Estimated by a model fitted to DFT

- tetragonal rutile SnO2, defect pair of a Te atom occupying an O lattice site and a Ca atom occupying a Sn lattice site (Te_O–Ca_Sn): ML-HSE06 binding energy (positive if they attract) (Ca_Sn(+1) + Te_O(+4) → Ca_Sn–Te_O(+5)) 4.86 eV
- Si, defect pair of Sb at a substitutional site and Be at a substitutional site (Sb_Si–Be_Si): ML-HSE06 binding energy (positive if they attract) (Be_Si(-2) + Sb_Si(+1) → Be_Si–Sb_Si(-1)) 1.14 eV
- rutile GeO2, defect pair of Fe at an interstitial site and a Si atom occupying an O lattice site (Fe_i–Si_O): surrogate HSE06 binding energy (positive if they attract) (Si_O(0) + Fe_i(+1) → Si_O–Fe_i(+1)) 1.57 eV
- InP, defect pair of a Zr atom occupying an In lattice site and a P-on-In antisite (Zr_In–P_In): ML-HSE06 (remark: shallow levels aren't counted) transition level above valence band (+3/+1) 0.62 eV
- GaN, defect pair of a native N interstitial and a Zr atom occupying a Ga lattice site (N_i–Zr_Ga): estimated HSE06 binding energy (positive if they attract) (Zr_Ga(+1) + N_i(0) → Zr_Ga–N_i(+1)) 0.61 eV
- ZnO, defect pair of K at an interstitial site and a Ta atom occupying a Zn lattice site (K_i–Ta_Zn): ML-HSE06 binding energy (positive if they attract) (Fermi level at the conduction band's bottom) -0.41 eV
- rhombohedral AlLaO3 (space group R-3c), defect pair of an In atom occupying a La lattice site and a Cd atom occupying a La lattice site (In_La–Cd_La): surrogate HSE06 (remark: shallow levels aren't counted) transition level above valence band (0/-1) 0.58 eV
- cubic In2O3, defect pair of a vacant In site and a Be atom occupying an In lattice site (Va_In–Be_In): ML-predicted HSE06 (remark: shallow levels aren't counted) transition level above valence band (-1/-3) 2.51 eV
- β-Ga2O3, Te hopping between interstitial positions, charge state +4: ML-estimated HSE06 migration barrier 1.69 eV
- HfSiO4 (space group I41/amd), defect pair of a P atom occupying an O lattice site and a F atom occupying an O lattice site (P_O–F_O): ML-estimated HSE06 (remark: shallow levels aren't counted) transition level above valence band (0/-2) 5.84 eV
- monoclinic HfO2 (space group P21/c), defect pair of Mn at an interstitial site and a Zr atom occupying a Hf lattice site (Mn_i–Zr_Hf): surrogate HSE06 binding energy (positive if they attract) (Zr_Hf(0) + Mn_i(+2) → Zr_Hf–Mn_i(+2)) 0.07 eV
- C (space group Fd-3m), I on C's site next to interstitial Li: ML-HSE06 binding energy (positive if they attract) (between neutral defects) 3.63 eV